Q: What does ML-r2SCAN+rVV10 give for amorphous Al57B28Si15 oxide (remark: a learned potential made the glass)?
A: The formation energy is -2.97 eV/atom.

Task: estimate the ML-DD-RSH-CAM result for an arsenic vacancy defect in trigonal CsRaAs (space group P3_1) (remark: further charges may be stable).
Answer: trap level E_t − E_v (0/+) 1.38 eV

Task: estimate the ML-r2SCAN+rVV10 with HSE06 band edges result for Ni on Ti's site in CsLiTiS3 (space group Cmcm) (remark: further charges may be stable).
Answer: trap level E_t − E_v (-/0) 0.94 eV

Task: estimate the ML-r2SCAN+rVV10 with HSE06 band edges result for P-3m1 SrZn2As2(0001) on Cmc21 BaZnF4(010).
Answer: valence band offset (SrZn2As2 relative to BaZnF4) 5.47 eV

Q: What does ML-r2SCAN meta-GGA give for tetragonal MnSn3O5 (space group P4mm)?
A: The shear modulus is 27.8 GPa.

Task: estimate the ML-r2SCAN meta-GGA result for triclinic Cs4Li4Si2Se7S (space group P-1).
Answer: hole effective mass 4.0 mₑ

Q: What does ML-r2SCAN+rVV10 give for the nickel ditelluride/palladium diselenide monolayer contact?
A: The W_ad (unrelaxed) is 0.32 J m⁻².

Q: What does ML-HSE06 with spin–orbit coupling give for the gallium antimonide–In0.8125Ga0.1875As0.75Sb0.25 heterointerface, (001) orientation, at the in-plane lattice constant of InP (remark: this method failed a lab check)?
A: The conduction band offset (In0.8125Ga0.1875As0.75Sb0.25 relative to GaSb) is -0.93 eV.

Task: estimate the ML-r2SCAN meta-GGA result for NiGa on cadmium selenide (0001).
Answer: specific interfacial energy 0.84 J m⁻²

Task: estimate the ML-r2SCAN+rVV10 with HSE06 band edges result for Fm-3m TiN(100) on R3m InSe(0001) (remark: this method failed a lab check).
Answer: φ_Bn -0.43 eV

Task: estimate the ML-r2SCAN meta-GGA result for the cubic ordered HfSe1.5S1.5(100) surface (space group Pm-3m) (from the bulk band edges).
Answer: E_vac − E_VBM 5.45 eV

Task: estimate the ML-DD-RSH-CAM result for barium at the tin position in rhombohedral zinc tin trioxide (space group R-3) (remark: further charges may be stable).
Answer: trap level E_t − E_v (0/+) 1.62 eV

Task: estimate the ML-r2SCAN meta-GGA result for orthorhombic In13Sn3 (space group Amm2).
Answer: unscreened plasma frequency 7.07 eV

Q: What does ML-r2SCAN meta-GGA give for crystalline TaZrN2 on amorphous SiO2 (remark: a learned potential made the glass; this method failed a lab check)?
A: The Φ_m,eff is 4.40 eV.

Q: What does ML-DFT (PBEsol) give for the monoclinic Gd4O5(001) surface (space group C2)?
A: The surface energy σ is 1.04 J m⁻².

Q: What does ML-r2SCAN meta-GGA give for the rhombohedral YAg(SeO4)2(01-12) surface (space group R-3)?
A: The E_vac − E_VBM is 7.31 eV.